formula & space group & theory & remark & result \\
\hline
diamond(100) with a Ca2N overlayer & - & ML-r2SCAN with HSE06 band edges & this method failed a lab check & n-type barrier height 4.2 eV \\
Mg3MoO6(01-12) surface & R-3, #148 & ML-r²SCAN & - & valence band maximum below the vacuum level 6.0 eV \\